Estimates, from a fitted model

Columns: ML-estimated Debye temperature Θ_D [K]; ML-estimated formation energy [eV/atom]; ML-estimated volume per atom [Å³]; ML-estimated thermal expansion coefficient α [10⁻⁶/K]
NiSb2Se6 = 190 -0.24 24 16
LaSnAsCu2 = 260 -0.64 19.8 16
SiPd3S2 = 240 -0.58 16.4 12
CoYbC6N6O4 = 280 -0.63 17.0 9
Mn3BRh = 460 -0.25 11.8 12
Mo3ScClO10 = 310 -2.3 16.3 10
MoTaTi = 320 -0.14 16.9 7.4
indium(III) chloride = 170 -1.4 27 30
YbFeGe3 (ytterbium iron germanide) = 270 -0.43 17.8 15
Fe0.98Ni0.02 = 460 0.01 11.8 12
Ti2.63Mn0.37 intermetallic = 360 -0.03 16.7 10
Al9BaNi2 intermetallic = 430 -0.38 18.2 14
Al2Zn3Ga8Si3As16 = 340 -0.40 22 6.6
NaCl0.37F0.63 = 400 -2.6 16.1 36
Sr2Si3Ag = 340 -0.49 24 13
V0.18Ta0.82 intermetallic = 250 -0.01 17.4 7.2
CsY2NiBi2 = 170 -0.75 31 18
CdGdCuTe3 (cadmium gadolinium copper telluride) = 170 -0.8 28 13
Y2MnPt3 intermetallic = 250 -1.0 18.7 11
Nb2P0.54As0.46C = 550 -0.8 13.7 7.7
SiMnNi2 = 350 -0.44 11.7 13
Sb0.4Ge0.6 = 250 -0.02 24 14
ZrPS = 440 -1.5 17.5 10
NbCrS5 = 310 -0.9 19.2 13
Ni3Sm2S2 (nickel samarium sulfide) (No. 166) = 310 -1.2 17.2 14
LaSn0.82Pb2.18 intermetallic (No. 221) = 150 -0.59 29 17
K2Ba3SrP4O15 = 370 -3.1 15.1 19
HoCuPb intermetallic = 260 -0.47 22 14
SrCoGe3 (strontium cobalt germanide) = 310 -0.42 19.0 15
ZrPt2 intermetallic = 250 -1.0 17.0 9
Sr3Ta2ZnO9 (strontium tantalum zinc oxide) = 360 -3.1 12.9 10
Cr0.5Pt0.5Te2 (chromium platinum telluride) = 200 -0.30 25 13